Estimates from a network trained on simulations for known or invented materials (not calculations)

ML-HSE06+SOC run on junction between GeSn (Sn content 12.5%) and Si₀.₀₆₂₅Ge₀.₈₄₃₇₅Sn₀.₀₉₃₇₅, coherently strained to (001)-oriented Si (remark: this method failed a lab check) finished: valence band step from Si₀.₀₆₂₅Ge₀.₈₄₃₇₅Sn₀.₀₉₃₇₅ to Ge₀.₈₇₅Sn₀.₁₂₅ = 0.11 eV
ML-r2SCAN meta-GGA run on ZnZrF6 [R-3] finished: effective mass of holes = 2.97 m₀
ML-r2SCAN meta-GGA run on ScTiTaO6 [P42nm] finished: electron band mass = 2.46 m₀
an ML model of the study of a defect (r²SCAN, against HSE06's band edges) run on MgO [Fm-3m], interstitial H (remark: further charges may be stable) finished: energy of formation of the defect with the Fermi energy at the gap centre, in the growth limit that favours it = 2.67 eV
ML-HSE06 hybrid DFT run on PdSe₂S₅ [C2/c], (110)-oriented surface, from the bulk band edges finished: E_vac − E_VBM = 5.84 eV
ML-r²SCAN+U run on LiMnBiO₄ [Imma] finished: predicted energy band gap = 0.90 eV
ML-r²SCAN with hybrid band edges run on gallium nitride channel with a PGaO₄ dielectric (remark: a learned potential made the glass; this method failed a lab check) finished: conduction band step from GaN to PGaO₄ = 2.75 eV
ML-r²SCAN+U run on TiTaO₄ [I4₁md] finished: average linear thermal expansivity at T = 300 K = 3.5 ppm/°C
ML-r²SCAN+rVV10 on a learned potential's paths run on BiSb₃Te₆ [R-3m], diffusion of interstitial Bi, ion charge: 3, path: the easiest finished: migration barrier = 0.80 eV
ML-r²SCAN with hybrid band edges run on germanium channel with a Ta₀.₆Si₀.₄O₁.₆₇N₀.₄₂ dielectric (remark: a learned potential made the glass; this method failed a lab check) finished: conduction band step from Ge to Ta₀.₆Si₀.₄O₁.₆₇N₀.₄₂ = 1.73 eV
ML-HSE06 hybrid DFT run on AgBiNiF₆ [P-31c] finished: predicted energy band gap = 4.60 eV
ML-r2SCAN meta-GGA run on CaRh₂GaSi [I4mm] finished: modulus of elasticity in shear = 64 GPa
ML-r²SCAN+D3 run on melt-quenched amorphous Ge–Te–Se (24 at.% Ge, 11 at.% Te and 65 at.% Se) (remark: a learned potential made the glass) finished: formation energy E_f = -0.11 eV/atom
ML-r²SCAN+rVV10 with HSE06 band edges run on hafnium (0001)/zinc gallate (001) interface finished: ΦBn = 0.23 eV
ML-HSE06 hybrid DFT run on RhPSe [P213], Br on Se's site (remark: further charges may be stable) finished: (+/0) defect level above the top of the valence band = 1.78 eV
ML-r²SCAN with HSE06's shift run on amorphous Sb23Ga21Ge56 (remark: a learned potential made the glass; this method failed a lab check) finished: predicted optical band gap Eg from the Tauc plot = 0.42 eV
an ML model of a dielectric-dependent hybrid+SOC run on junction between LaSc₀.₇₅Y₀.₂₅O₃ and potassium niobate, coherently strained to (001)-oriented SrTiO₃ (remark: this method failed a lab check) finished: valence band step from KNbO₃ to LaSc₀.₇₅Y₀.₂₅O₃ = 0.10 eV
ML-r2SCAN meta-GGA run on a-Fe–Co–Nb–Ta (37 at.% Fe, 32 at.% Co, 18 at.% Nb and 13 at.% Ta) (remark: a learned potential made the glass) finished: ΔEf = 0.10 eV/atom
ML-r2SCAN meta-GGA run on amorphous Hf79Y21 oxynitride with 24% N (remark: a learned potential made the glass) finished: DC dielectric constant = 21.6
an ML model of the study of adsorption in HSE06+D4 (starting from r²SCAN+rVV10's structures) run on YPt₅ [Cmmm], (131)-oriented surface finished: HSE06-D4 Ead of S = -2.23 eV
ML-r2SCAN meta-GGA run on Rb₂KSbBr₆ [Fm-3m] finished: E_f = -1.44 eV/atom
ML-r²SCAN+rVV10 with HSE06 band edges run on I4/mmm titanium trialuminide (001)/Pnnm ruthenium diarsenide (010) (remark: this method failed a lab check) finished: ΦBn = 0.00 eV
ML-r²SCAN+rVV10 with HSE06 band edges run on InSbS₄ [I-4], Sb antisite on the In site (SbIn), in the growth that favours it most (remark: further charges may be stable) finished: energy of defect formation with the Fermi level at the gap centre = 0.70 eV
ML-HSE06+SOC run on junction between CdMgSe (Cd content 37.5%) and InGaSb (In content 6.25%), coherently strained to (001)-oriented InP (remark: this method failed a lab check) finished: conduction band step from Cd₀.₃₇₅Mg₀.₆₂₅Se to In₀.₀₆₂₅Ga₀.₉₃₇₅Sb = 0.25 eV